Crystal, Space group, Method, Elastic stiffness constant C33 [GPa]
In3Ga12Re10Ir5, P4/mmm, ML-r²SCAN, 280
CrIr2Si, "I4/mmm, #139", ML-r²SCAN, 415
IrRhGe2, "Pmn21, #31", ML-r²SCAN, 262
OsSc2BaGe, "P4/nmm, #129", ML-r²SCAN, 51
TlTi2Sb3O12, "P21/m, #11", ML-r²SCAN, 168
Ti2Co3Sn2, R3m, ML-r²SCAN, 259
CaPm2Ga2Ge4, C2/m, ML-r²SCAN, 119
Mn3Fe6TcGe4, Pmmm, ML-r²SCAN, 237
Ti3Y3GeSi2, "P-62m, #189", ML-r²SCAN, 141
SnPd2As, "Pmmn, #59", ML-r²SCAN, 162
ScNd2TbO, P4/mmm, ML-r²SCAN, 112
Al2Pd3Sr, "P3, #143", ML-r²SCAN, 145